ML estimates for possibly hypothetical materials (not first-principles results)

monoclinic CoCrO₆Sr₃ (C2/c, No. 15), neutral Sr-site vacancy (VSr), Sr-rich by ML-r2SCAN+U → defect formation energy 6.81 eV
CdGeAs2 (I-42d), neutral Cd vacancy, Cd-rich by ML-r2SCAN meta-GGA → defect formation energy 1.95 eV
orthorhombic Cu₃Ga₆Nb₁₁Ti₄ (Cmmm, No. 65), neutral Nb-site vacancy (VNb), Nb-rich by ML-r2SCAN meta-GGA → defect formation energy 1.67 eV
La4O4Se3 (Amm2), neutral Se vacancy, Se-rich by ML-r2SCAN meta-GGA → defect formation energy 0.99 eV
Sr10MnTi4O20 (I4/m), neutral O vacancy, O-rich by ML-r2SCAN meta-GGA → defect formation energy 3.04 eV
tetragonal Be₅Se₂Te₃ (I-4m2, No. 119), neutral Se-site vacancy (VSe), Se-rich by ML-r2SCAN meta-GGA → defect formation energy 5.14 eV
monoclinic Ga₂S₂Se (Cc, No. 9), neutral S-site vacancy (VS), S-rich by ML-r2SCAN meta-GGA → defect formation energy 1.95 eV
MgCd4Se5 (I-4m2), neutral Se vacancy, Se-rich by ML-r2SCAN+rVV10 → defect formation energy 3.00 eV
monoclinic Al₄V (P2₁/m, No. 11), neutral vanadium-site vacancy (v_V), V-rich by ML-r2SCAN meta-GGA → defect formation energy 1.83 eV
tetragonal Ca₈Fe₆NiO₂₄Rh (P4/mmm, No. 123), neutral O-site vacancy (VO), O-rich by ML-r2SCAN meta-GGA → defect formation energy 0.69 eV
hexagonal Pd₂V (P6/mmm, No. 191), neutral Pd-site vacancy (v_Pd), Pd-rich by ML-r2SCAN meta-GGA → defect formation energy 1.97 eV
rhombohedral Al₃Mg₁₂Ni₁₀ (R3m, No. 160), neutral Ni-site vacancy (VNi), Ni-rich by ML-r2SCAN meta-GGA → defect formation energy 0.27 eV